Estimates from a network trained on simulations for real and hypothetical materials.

ML-hybrid DFT (HSE06) run on monoclinic Cd₂K₂Te₂S [C2/m] finished: estimated smallest direct gap including spin–orbit coupling (SOC) = 2.19 eV